{"formula": "cubic AlMnZr₃", "sg": "#221", "xc": "ML-r2SCAN, from the Fermi surface", "mean plasma frequency [eV]": 3.44}
{"formula": "Sn (100)/cuprite-structured Cu₂O (111) stack", "xc": "ML-r2SCAN+rVV10 with HSE06 band edges", "electron barrier [eV]": 0.93}
{"formula": "tetragonal Bi₂OS₂ (001) with a hexagonal Cr₂AlC (0001) overlayer", "xc": "ML-r2SCAN+rVV10 with HSE06 band edges", "remark": "this method failed a lab check", "electron barrier [eV]": -0.43}
{"formula": "hexagonal Te₂WZr₆", "sg": "#189", "xc": "ML-r²SCAN", "plasma frequency [eV]": 2.35}
{"formula": "I41md NbAs(001) on P63/mmc K3Bi(10-11)", "xc": "ML-r2SCAN+rVV10 with HSE06 band edges", "remark": "this method failed a lab check", "electron barrier [eV]": -0.48}
{"formula": "a-Ge₀.₆₄Ti₀.₂₆Al₀.₁OxNy (N/(N+O) = 0.28)", "xc": "ML-r²SCAN", "remark": "a learned potential made the glass", "formation energy [eV/atom]": -1.94}
{"formula": "cubic Mn", "sg": "#213", "case": "Ti in dilute solid solution", "xc": "ML-r²SCAN", "heat of solution from its element [eV]": -0.20}
{"formula": "LaInO3/Sr0.5Pb0.5Zr0.5Sn0.5O3 on La0.5Bi0.5ScO3(001)", "xc": "an ML model of a dielectric-dependent hybrid with spin–orbit coupling", "remark": "this method failed a lab check", "hole barrier from the first layer into the second [eV]": -0.35}
{"formula": "chalcopyrite CuInTe₂ (110) with a monoclinic Pb₂O₃ (101̄) overlayer", "xc": "ML-r2SCAN+rVV10 with HSE06 band edges", "valence offset (film less substrate) [eV]": -1.46}
{"formula": "tetragonal AsFeGeO", "sg": "#129", "xc": "ML-r²SCAN", "resistivity at 300 K [μΩ cm]": 47}
{"formula": "monoclinic FH₅N₂SeSi₇", "sg": "#14", "xc": "ML-r2SCAN+rVV10", "hole mass [m_e]": 1.47}
{"formula": "orthorhombic Mn₂O₃Zn(010) surface", "sg": "#36", "xc": "ML-r²SCAN", "ionization potential [eV]": 4.55}
{"formula": "triclinic C₁₄H₁₀BrNO₃S", "sg": "#1", "xc": "ML-r2SCAN+rVV10", "hole mass [m_e]": 8.6}
{"formula": "a-Zn₀.₆₉Ga₀.₃₁O₁.₁₅₅", "xc": "ML-r²SCAN", "remark": "a learned potential made the glass", "static dielectric constant": 12.1}
{"formula": "orthorhombic Fe₃La₆Pt₂RhZn₁₂", "sg": "#38", "xc": "ML-r²SCAN", "shear modulus [GPa]": 27.8}
{"formula": "HgZnTe (62.5% Hg)/HgMgTe (56.25% Hg) heterojunction on a (110) CdTe substrate", "xc": "ML-HSE06 with spin–orbit coupling", "remark": "this method failed a lab check", "electron barrier from the first layer into the second [eV]": 0.42}
{"formula": "orthorhombic B₂Co₂In", "sg": "#65", "xc": "ML-r²SCAN", "mean linear thermal expansion at 300 K [ppm/K]": 10.8}
{"formula": "tetragonal AlRh₂Si(001) surface", "sg": "#129", "xc": "ML-r²SCAN", "surface energy [J/m2]": 1.47}
{"formula": "Sn14As7Ir9", "sg": "Im-3m", "xc": "ML-r²SCAN", "remark": "without LO-TO splitting", "highest zone-center phonon [cm-1]": 233}
{"formula": "a-Al₀.₅Si₀.₅N₁.₁₇/monolayer WSe₂ heterojunction", "xc": "ML-r2SCAN with hybrid band edges", "remark": "a learned potential made the glass; this method failed a lab check", "electron barrier [eV]": 1.06}
{"formula": "amorphous La57Si23Y20 oxide", "xc": "ML-r²SCAN", "remark": "a learned potential made the glass", "formation energy [eV/atom]": -3.47}
{"formula": "MgCd3Ni6Ag2Sn4S16", "sg": "P-1", "case": "Mg and Sn on each other's sites, charge: 0", "xc": "ML-r2SCAN+rVV10", "energy to exchange two nearby atoms [eV]": 0.19}
{"formula": "rhombohedral STe₃Zn₄", "sg": "#160", "xc": "ML-r2SCAN+rVV10", "mean lattice thermal conductivity with one isotope of each element at 300 K by the Boltzmann equation in r2SCAN [W/(m K)]": 8.8}
{"formula": "AlPSb (75% Sb)/InGaAs (68.75% In) heterojunction on a (110) InP substrate", "xc": "ML-HSE06 with spin–orbit coupling", "remark": "this method failed a lab check", "hole barrier from the first layer into the second [eV]": 0.12}
{"formula": "InAlAs (81.25% In)/AlGaSb (37.5% Al) heterojunction on a (001) InP substrate", "xc": "ML-HSE06 with spin–orbit coupling", "remark": "this method failed a lab check", "electron barrier from the first layer into the second [eV]": 0.83}
{"formula": "a-Si₀.₇₂Ta₀.₂₅Al₀.₀₃OxNy (N/(N+O) = 0.31)", "xc": "ML-r²SCAN", "remark": "a learned potential made the glass", "formation energy [eV/atom]": -2.23}
{"formula": "triclinic AlAsGa₂Se₃", "sg": "#1", "xc": "ML-r2SCAN+rVV10, without spin-orbit coupling, over all directions", "electron effective mass [m_e]": 0.186}
{"formula": "YIr2 on InGaP2(001)", "xc": "ML-r2SCAN with HSE06 band edges", "remark": "this method failed a lab check", "electron barrier [eV]": 0.56}
{"formula": "trigonal Ca₂O₃Zn", "sg": "#164", "xc": "ML-r2SCAN0", "electronic permittivity": 3.52}
{"formula": "P2/c MgWO4(010) on P63/mmc MoSe2(0001)", "xc": "ML-r2SCAN+rVV10 with HSE06 band edges", "valence offset (film less substrate) [eV]": -2.53}
{"formula": "SnAs4S7", "sg": "P-3m1", "case": "(10-12) surface, from the bulk band edges", "xc": "ML-r2SCAN+rVV10", "ionization potential [eV]": 5.08}
{"formula": "amorphous SiO2/HfO2 with an oxide layer of 50% Ba and 50% Bi", "xc": "ML-r²SCAN", "remark": "a learned potential made the glass; this method failed a lab check; the HfO2 is largely crystalline", "threshold shift [V]": -1.160}